Surrogate-model predictions

4H-silicon carbide, Zn$_{\mathrm{Si}}$–S$_{\mathrm{C}}$ complex / estimated HSE06 / pairing energy for S$_{\mathrm{C}}^{2+}$ + Zn$_{\mathrm{Si}}^{2-}$ → (S$_{\mathrm{C}}$–Zn$_{\mathrm{Si}}$)$^{0}$ (positive means attraction): 2.76 eV
α-Al2O3 (R-3c), interstitial Be next to interstitial O / ML-estimated HSE06 / pairing energy for E$_F$ = E$_v$ + E$_g$/2 (positive means attraction): 2.55 eV
polar orthorhombic hafnium oxide (Pca2$_1$), Y$_{\mathrm{Hf}}$–Ba$_{\mathrm{Hf}}$ complex / estimated HSE06 / pairing energy for Ba$_{\mathrm{Hf}}^{1+}$ + Y$_{\mathrm{Hf}}^{0}$ → (Ba$_{\mathrm{Hf}}$–Y$_{\mathrm{Hf}}$)$^{1+}$ (positive means attraction): 0.3 eV
baddeleyite (zirconia), Sn$_{\mathrm{Zr}}$–La$_{\mathrm{Zr}}$ complex / ML-HSE06 (remark: shallow levels aren't counted) / acceptor ionization energy (0/1−): 0.93 eV